Learned estimates of DFT results.

At the ML-r²SCAN level, the PdIn/In2AsP(001) contact shows an areal energy density of the interface of 0.8 J/m². According to ML-r²SCAN, the Ru/CdSe(10-10) contact has an areal energy density of the interface of 1.6 J/m². At the ML-r²SCAN level, the Y3Au2/AlGaAs2(001) contact shows an areal energy density of the interface of -1.2 J/m². At the ML-r²SCAN level, the V3Rh/β-Ga2O3(100) contact shows an areal energy density of the interface of -0.1 J/m². According to ML-r²SCAN, HfZn2 on AlGaN2(0001) has an areal energy density of the interface of -0.5 J/m². At the ML-r²SCAN level, the GdB6/AlN(000-1) contact shows an areal energy density of the interface of 2.0 J/m². At the ML-r²SCAN level, the K/CdTe(110) contact shows an areal energy density of the interface of -2.0 J/m². At the ML-r²SCAN level, the LaH2/InAs(001) contact shows an areal energy density of the interface of -1.0 J/m².